Predictions of a model fitted to DFT for real and hypothetical materials

Task: estimate the ML-r2SCAN+rVV10 result for amorphous 31.6In2O3–40.8ZnO–27.6SnO2 (mol%) (remark: a learned potential made the glass).
Answer: Young's modulus 109 GPa

Task: estimate the ML-r2SCAN+rVV10 result for amorphous 84.4SiO2–15.6Na2O (mol%) (remark: a learned potential made the glass).
Answer: Young's modulus 55 GPa